Estimates, from a fitted model

For each compound: ML-estimated highest optical phonon frequency [THz]; ML-estimated modulus of compression [gigapascals]; ML-estimated Debye temperature [K]; ML-estimated thermal conductivity k [W/(m K)]; ML-estimated enthalpy of formation from the elements [eV/at.]
Ba2NF is 10.2 49.3 221 1.1 -1.99
Ba2CeFe2 is 7.15 21.1 124 2.2 0.08
Ca2GaBaF9 is 17.0 62 356 1.5 -3.84
Cs2LiInBr6 is 7.32 16.6 142 0.46 -1.69
Ir3Sn2S2 is 11.6 144 264 5.2 -0.41
Cd2SnS4 is 10.4 48.6 225 1.4 -0.66
Al12Ga6NiO28 is 25.5 217 770 7.3 -2.99
Cd2MgGe2O7 is 24.2 120 365 3.4 -1.98
Ba0.9Ca0.1SnF4 is 14.4 29.2 235 0.9 -3.23
NaScTl4Hg6S10 is 11.6 32.7 145 0.33 -0.55
Rb2PtCl4 is 9.77 13.4 148 0.9 -1.58
Ga2FeTe4 is 7.06 34.3 201 2.5 -0.38
CaCu2As2O8 is 28.1 65 395 2.9 -1.67
Yb2Bi3 is 4.07 53 147 12 -0.76
Rb2AgBiCl6 (space group Fm-3m) is 8.34 26.8 164 0.43 -1.48
ordered FeCoI3.5Cl0.5 is 8.44 16.4 128 1.2 -0.44
Sr2PdTeO6 is 21.8 137 362 2.6 -2.11
Rb2La2Ir3O10 is 20.7 122 316 2.7 -1.96
KCs2ScF6 is 14.8 34.1 262 1.1 -3.60
Sc1.65Fe0.35TiO5 is 23.2 185 614 4.0 -3.41
RbTl0.72Na0.18Cl3 is 9.05 15.0 145 0.56 -1.56
Rb2Cu2P3Cl15 is 15.3 11.8 157 0.66 -1.10
NdInW3O12 is 29.8 79 308 1.8 -2.44
La2MnNiO6Pb0.094Ba0.006 is 19.8 154 401 2.8 -2.79
KIO2 (space group Cmcm) is 20.8 24.5 191 1.5 -1.08
CuNiPrS3 is 10.5 73 305 1.1 -1.23
ordered K0.5Li0.5C is 61.7 22.0 292 3.5 -0.05
HfSiS4 is 17.4 49.8 290 2.7 -1.30
Nd0.97Ce0.03H3O3 is 110 65 374 2.2 -2.09
Bi2Se5 is 7.42 27.7 155 0.8 -0.23
F2 (space group P63/mmc) is 33.5 3.87 156 2.5 -0.22
Nb2Ag2F3 is 12.9 106 274 15 -1.61